KBO3: ML-estimated bandgap = 5.84 electron-volts
The ML-estimated band gap of PtK2O3 is 1.33 electron volts at ambient temperature.
> what's the room-temperature ML-estimated thermal conductivity of Ga3Bi2Li3K2S10?
1.0 W m⁻¹ K⁻¹
Actually the ML-estimated E_g of CoBr1.92I0.08 is 3.8 electron volts.
The ML-estimated band gap of In6CsTbNa2S12 is generally given as 1.7 electron volts.
HoInNi is described by an ML-estimated volume per atom of 19.8 Å³.
Typical ML-estimated band gap of Rb3NaMo1.85W0.15O8: 5.56 eV
<!-- Hf0.9Cu0.1S2 ML-estimated E_g: 1.8 eV -->
Parameter used for Co2SiBr — ML-estimated enthalpy of formation: -0.34 eV per atom
What's the ML-estimated highest Γ-point phonon frequency of NdTb3(BO3)4? It's 1270 cm^-1.
Al6TiTe11 has an ML-estimated elastic constant C33 of 40 GPa.
- Ce0.48La0.52SbPt5: ML-estimated Debye θ ~ 204 K